compound & space group & system & functional & remark & result \\
\hline
K$_{4}$YIn(IO$_{3}$)$_{10}$ & C2 & - & ML-r2SCANh & - & E$_{form}$ -0.86 eV/atom \\
ordered AgSe$_{0.5}$S$_{1.5}$ & R3m & - & ML-r2SCAN+rVV10 & - & predicted bandgap energy 0.89 eV \\
Zn$_{3}$Te$_{2}$S & P2$_{1}$ & - & ML-r2SCANh & - & predicted bandgap energy 2.50 eV \\
La$_{4}$Tb$_{2}$Te$_{3}$Se$_{6}$ & C2/c & - & ML-r²SCAN & - & E$_{form}$ -2.14 eV/atom \\
amorphous Ta61La27Ti12 oxide & - & - & ML-r2SCAN+rVV10 & a learned potential made the glass & ρ 7.07 g cm⁻³ \\
Li$_{6}$CuIn$_{12}$ & R-3 & - & ML-r2SCAN+rVV10 & - & E$_{form}$ -0.17 eV/atom \\
Ba$_{3}$Lu$_{2}$PdO$_{8}$ & P2$_{1}$/c & - & ML-HSE06 & - & predicted bandgap energy 3.20 eV \\
amorphous Ti69Ta27Pb4 oxide & - & - & ML-r2SCAN with HSE06's shift & a learned potential made the glass; this method failed a lab check & predicted optical gap E$_{opt}$ from Tauc extrapolation 4.06 eV \\
Y$_{6}$GaTe$_{2}$O$_{3}$ & C2/m & (1 1 -1) face & ML-r2SCAN+rVV10 & - & E$_{surf}$ 1.00 J/m2 \\
RaAl2O4 & Pbcm & - & ML-r²SCAN & without LO-TO splitting & highest optical phonon frequency at Γ 937 1/cm \\
MnCoSn & Pnma & $\mathrm{Co_{i}}$ diffusion, path: the easiest & ML-r2SCAN on a learned potential's paths & - & activation barrier for hopping 0.78 eV \\
K2NiO4 & C2/c & - & ML-r2SCAN+U & - & average electron effective mass 11.3 mₑ \\
SiB$_{4}$O$_{4}$H$_{10}$ & P2$_{1}$ & - & ML-r²SCAN & - & ε$_{∞}$ 2.30 \\
Y3AgSnS7 & P63 & (10-10) face, from the bulk band edges & ML-HSE06 & - & VBM depth below vacuum 6.31 eV \\
U2FeTe & R-3m & (10-14) surface & ML-RPBE & - & DFT-RPBE adsorption energy E$_{ads}$ of N -1.65 eV \\
a-Hf$_{0.9}$Tm$_{0.1}$O$_{1.95}$/Si interface & - & - & ML-r2SCAN with hybrid band edges & a learned potential made the glass; this method failed a lab check; 4f levels left out & conduction band lineup (Hf$_{0.9}$Tm$_{0.1}$O$_{1.95}$ measured from Si) 1.55 eV \\
TiAl(101) bonded to Nb$_{2}$C(0001) & - & - & ML-r2SCAN+rVV10 & this method failed a lab check & W$_{sep}$ 4.38 J/m2 \\
amorphous Fe83P17 oxynitride with 66% N & - & - & ML-r2SCAN+rVV10 & a learned potential made the glass & ρ 4.89 g cm⁻³ \\
Ga$_{25}$Ge$_{38}$Se$_{37}$ glass & - & - & ML-r²SCAN & a learned potential made the glass & static dielectric constant 17.2 \\
Ba$_{4}$Al$_{2}$Si$_{2}$O$_{11}$ & C2 & Ni dopant on a Si site & ML-r2SCAN with HSE06 band edges & further charges may be stable & (+/0) defect level above the top of the valence band 0.80 eV \\
83SiO$_{2}$-13.5Sc$_{2}$O$_{3}$-3.5Y$_{2}$O$_{3}$ glass (mol%) & - & - & ML-r²SCAN & a learned potential made the glass & predicted band gap (tail states included) 4.44 eV \\
amorphous SiO$_{2}$/HfO$_{2}$ stack with an oxide layer whose cations are 75% ytterbium and 25% polonium & - & - & ML-r²SCAN & a learned potential made the glass; this method failed a lab check; the HfO2 is largely crystalline & ΔV$_{T}$ -0.600 V \\
Cs$_{3}$Ta$_{2}$Zn$_{2}$As$_{3}$P$_{3}$ & P4/nmm & - & ML-r²SCAN & - & shear modulus μ 17.8 GPa \\
Fr$_{2}$KInI$_{6}$ & Fm-3m & - & ML-r2SCAN+rVV10 & - & E$_{form}$ -1.30 eV/atom \\